Learned estimates of DFT results:

formula	space group	method	hole mass [m_e]
weberite-type AlF7Na2Ni	-	ML-r2SCAN+U	7.2
Ag4H24Mo3Rb4Re	P-1	ML-r2SCAN+U+rVV10	11.6
Ca4NpP5	I4	ML-DFT (r2SCAN)	2.68
LiO8Pa3	Pm-3m	ML-DFT (r2SCAN)	1.23
BaCuTe	I4_1md	ML-r2SCAN+rVV10	0.68
Ga8S5Te3	R3m	ML-DFT (r2SCAN)	0.50
KLiO	Pnma	ML-DFT (r2SCAN)	6.5
C6H8N4O2	P2_1/c	ML-r2SCAN+rVV10	4.7